Machine-learning estimates, not calculations

Ge occupying one Hf site immediately neighbouring Y at a site normally held by Zr in Hf0.5Zr0.5O2 in hafnia's polar orthorhombic form, with Hf and Zr in alternate (001) planes was studied in ML-HSE06 (remark: shallow levels aren't counted), where its energy of the -1/-3 transition above the valence band top equals 4.41 eV. An O_i interstitial beside Ti replacing a C atom in diamond (C) was studied in ML-HSE06 (remark: shallow levels aren't counted), where its ε(0/-2) − E_V equals 3.81 eV. A nearest-neighbor pair of a C atom at an interstitial site and Mo on the Zr site in monoclinic ZrO2 was studied in ML-HSE06 (remark: shallow levels aren't counted), where its ε(+1/0) − E_V equals 3.06 eV. Within ML-HSE06, substitutional Mg on the Si site immediately neighbouring Lu on the Si sublattice in alpha-quartz SiO2 (P3221) (remark: shallow levels aren't counted) is found to have a (+1/0) level measured from the valence band maximum of 0.76 eV. The Se_O-Si_Hf pair in monoclinic HfO2 (P21/c) was studied in ML-estimated HSE06 (remark: shallow levels aren't counted), where its transition level for +8/+6 relative to the VBM equals 0.31 eV. One Co atom in an interstitial position adjacent to the O interstitial in wurtzite GaN (P63mc) was studied in surrogate HSE06 (remark: shallow levels aren't counted), where its (0/-1) level measured from the valence band maximum equals 2.4 eV. An extra, interstitial chromium atom beside a Be_i interstitial in silicon was studied in ML-HSE06 (remark: shallow levels aren't counted), where its energy of the +2/+1 transition above the valence band top equals 0.01 eV. Within estimated HSE06, C substituting for N paired with an extra, interstitial Cl atom in wurtzite AlN (remark: shallow levels aren't counted) is found to have a +2/+1 level relative to the VBM of 0.31 eV. One P atom in place of a host Ge atom in the first coordination shell of one K atom in an interstitial position in quartz-type GeO2 was studied in estimated HSE06 (remark: shallow levels aren't counted), where its transition level for +2/0 relative to the VBM equals 3.67 eV. Within ML-predicted HSE06, a complex of an extra, interstitial Fe atom and interstitial Na in alpha-SnO (P4/nmm) (remark: shallow levels aren't counted) is found to have a (+2/+1) level measured from the valence band maximum of 0.35 eV. The nearest-neighbour configuration of the N_i defect and the As monovacancy in zinc-blende AlAs (F-43m) was studied in surrogate HSE06 (remark: shallow levels aren't counted), where its thermodynamic charge transition level (0/-1) from the valence band equals 1.75 eV. Fe in place of one In atom next to Zr at a Zn site in InGaZnO4 (P2/m) (an ordered alloy) was studied in ML-estimated HSE06 (remark: shallow levels aren't counted), where its (+2/+1) level measured from the valence band maximum equals 1.88 eV. Within surrogate HSE06, a single Co interstitial directly beside one Ga atom in place of a host In atom in bixbyite In2O3 (remark: shallow levels aren't counted) is found to have a (+3/+2) level measured from the valence band maximum of 0.87 eV. Al substituting for Mg paired with the C-on-Mg substitution at nearest-neighbour distance in rock-salt MgO was studied in ML-HSE06 (remark: shallow levels aren't counted), where its thermodynamic +1/0 level above the valence band equals 5.06 eV. Within ML-estimated HSE06, interstitial Co next to interstitial vanadium (V, which isn't a vacancy) in θ-Al2O3 (C2/m) (remark: shallow levels aren't counted) is found to have a transition level above valence band (+4/+3) of 1.89 eV. Within ML-predicted HSE06, a Ni_i interstitial beside a Sb atom occupying a B site in BN (F-43m) (remark: shallow levels aren't counted) is found to have a E(0/-1) − E_VBM of 4.94 eV.